Estimates, from a fitted model

# ML-estimated atomic volume Ω [Å³]; ML-estimated volume modulus [GPa]
RbMgBO3 is 14.21 58
SiAg₂H₆Ba₄O₂F₆ is 14.80 42.5
TePS is 27.7 15.7
Bi0.91Sb0.09 is 34.7 34.4
CsAlSe₃ is 32.4 14.3
BaVBiS8Co2 is 21.5 41.3
Cs3B6IO10 is 15.86 46.8
Zr₃RhN is 16.74 167
C₅H₁₂AsN₂F₅ is 9.46 11.9
BaBi2PdO5 is 16.16 69
SrGa₂As₂ is 24.1 60
Ti₀.₂₅Zr₀.₂₂₅Ge₀.₀₂₅Hf₀.₂₅Sn₀.₂₅O₂ is 11.39 182
Ir₂O₅ is 11.08 243
Mn₉Al₂Ge₈Li₈O₃₂ is 11.35 111
Fe₂Si₄Ni₂O₁₃ is 10.42 145
NiIr₅Ti₁₇Te₁₆ is 21.8 66
BaSrAg₂S₂F₂ is 20.0 57
IK₉O₁₁Si₂ is 17.82 40.9
CuH₈Te₄SClO is 16.89 18.5
CsRbNiC₄B₄ is 15.19 72
SiPtYb is 18.15 140
Sb0.94Bi0.06 is 30.8 40.5
Si₂I₂O₃ is 24.3 18.7
F₆H₂LiOSc₆ is 11.87 89
CaGe₆N₈ is 12.93 140
CrMnO₃ is 9.69 200
Mg₂YReO₆ is 11.25 155
VC4Br4O6F is 18.86 11.1
Li₂BaAs₃O₉ is 13.22 55
LaNdMoO₆ is 14.56 101
Nd3InSe6 is 25.7 66
EuY₂ClO₄ is 16.04 96